Estimated by a model fitted to DFT

Compound  Space group  Case  Theory  Remark  Result
alpha-Al2O3  R-3c  Be_Al-Ni_i pair  estimated HSE06  shallow levels aren't counted  location of ε(+2/+1) above the valence band edge 1.24 eV
bulk 2H-WS2  -  C on W's site next to Sn on W's site  surrogate HSE06  shallow levels aren't counted  ε(-2/-3) referenced to the valence band edge 1.4 eV